Task: estimate the ML-r2SCAN+U result for triclinic K2Mn(TeS4)2·2H2O (No. 2).
Answer: hole eff. mass 6.4 m₀

Q: What does ML-r2SCAN+rVV10 give for tetragonal GdAuTe2 (No. 113)?
A: The hole eff. mass is 0.43 m₀.

Q: What does ML-r2SCAN give for cubic Li6VO5Cl (No. 216)?
A: The hole eff. mass is 7.4 m₀.

Q: What does ML-HSE06 with spin-orbit coupling where it matters, averaged at 300 K, over all directions give for cubic strontium selenide (SrSe) (No. 225)?
A: The direction-averaged hole mass from HSE06 is 0.71 m₀.

Task: estimate the ML-r2SCAN+rVV10 result for triclinic Hf2ScGaPoSe8 (No. 1).
Answer: hole eff. mass 0.80 m₀

Task: estimate the ML-r2SCAN result for orthorhombic Al2Si2O7 (No. 62).
Answer: hole eff. mass 4.9 m₀

Q: What does ML-r2SCAN+rVV10 give for Ba2Sr2Sb2Se (I4/mmm)?
A: The hole eff. mass is 0.59 m₀.

Task: estimate the ML-r2SCAN result for Ba2LuScH2O4 (I4/mmm).
Answer: hole eff. mass 1.76 m₀

Q: What does ML-r2SCAN give for triclinic AlMo6W3O24 (No. 1)?
A: The hole eff. mass is 3.6 m₀.

Task: estimate the ML-r2SCAN+rVV10 result for triclinic C3H10BaNO9P3 (No. 2).
Answer: hole eff. mass 14.5 m₀

Q: What does ML-r2SCAN+rVV10 give for rhombohedral Cs3Tl3PbCl8 (No. 166)?
A: The hole eff. mass is 4.2 m₀.

Task: estimate the ML-r2SCAN+U result for olivine lithium manganese arsenate.
Answer: hole eff. mass 7.9 m₀

Q: What does ML-r2SCAN+U give for cubic BeMo2O4 (No. 227)?
A: The hole eff. mass is 3.08 m₀.

Q: What does ML-r2SCAN give for monoclinic NaH2F3 (No. 15)?
A: The hole eff. mass is 12.7 m₀.

Task: estimate the ML-r2SCAN result for tetragonal Cd2AsBr (No. 122).
Answer: hole eff. mass 1.03 m₀

Q: What does ML-r2SCAN give for Cs3Sb2Br9 (P-3m1)?
A: The hole eff. mass is 0.82 m₀.

Q: What does ML-r2SCAN+U give for triclinic Sc2MnIrO8 (No. 2)?
A: The hole eff. mass is 2.99 m₀.

Task: estimate the ML-r2SCAN+U result for MgCoPaO5 (P4/n).
Answer: hole eff. mass 4.3 m₀

Task: estimate the ML-r2SCAN result for orthorhombic ZnInSbTe (No. 29).
Answer: hole eff. mass 0.40 m₀

Q: What does ML-r2SCAN+rVV10 give for C6H9BBr3P (P21/c)?
A: The hole eff. mass is 6.5 m₀.

Task: estimate the ML-r2SCAN+rVV10 result for C12H11BrO2 (P21).
Answer: hole eff. mass 7.9 m₀

Q: What does ML-r2SCAN give for hexagonal ordered Dy3GaNiTe3.5Se3.5 (No. 173)?
A: The hole eff. mass is 1.23 m₀.

Q: What does ML-r2SCAN+rVV10 give for orthorhombic KNdZnSe3 (No. 63)?
A: The hole eff. mass is 0.83 m₀.

Task: estimate the ML-r2SCAN result for Ba3Ga2(PO4)4 (P-1).
Answer: hole eff. mass 10.1 m₀